Ge0.4375Si0.5625/Hg0.875Cd0.125S0.625Te0.375 heterostructure, (001) orientation, at the in-plane lattice constant of GaAs by ML-HSE06 with spin–orbit coupling (remark: this method failed a lab check) => electron barrier from the first layer into the second -0.75 eV
Mg2Cu/InGaP2(001) metal-semiconductor junction by ML-r²SCAN => interface energy 0.03 J/m²
Fr2RbV2InCl12 in I-42d, tetragonal by ML-HSE => predicted band gap 3.03 eV
PbTeO3 in P41, (110) surface, from the bulk band edges by ML-r²SCAN => ionization energy 5.69 eV
Y6C2O2N in C2/m, monoclinic by ML-r²SCAN => bulk modulus 121 GPa
pentaniobium trisilicide in I4/mcm, tetragonal, neutral Nb vacancy, niobium chemical potential at its upper limit by ML-r²SCAN => formation energy 3.06 eV
Ba2SrTeO6 in R-3, rhombohedral, F atom occupying an O lattice site by ML-DD-RSH-CAM (remark: further charges may be stable) => transition level above valence band (0/-1) 5.19 eV
Ta5GeO2 (310) in I4/mcm, tetragonal by ML-r²SCAN => work function 3.90 eV
YbV2Cu6P19 in R3, rhombohedral by ML-r2SCAN+rVV10 => formation energy -0.29 eV per atom
Cs6CuH18Pd2Au3 in Imm2, orthorhombic by ML-r²SCAN (remark: without LO-TO splitting) => highest zone-center phonon 2300 cm⁻¹
Hf4ON3 (0001) in R-3m, rhombohedral by ML-r²SCAN => work function 4.21 eV
Ba2CaSnSe4 in P2/m by ML-HSE => electronic permittivity 6.35
Ga4GeO8 in C2/m, monoclinic, Se atom occupying an O lattice site by ML-HSE (remark: further charges may be stable) => transition level above valence band (0/-1) 4.45 eV
Ca3In2O6 in I212121 by ML-r²SCAN (remark: without LO-TO splitting) => highest zone-center phonon 592 cm⁻¹
Sr3Ni2O6 in R-3c, Ni and Sr on each other's sites, charge: 0 by ML-r2SCAN+U => energy to exchange two nearby atoms 3.16 eV
Zr3SnS in Pnma, orthorhombic by ML-r²SCAN => bulk modulus 119 GPa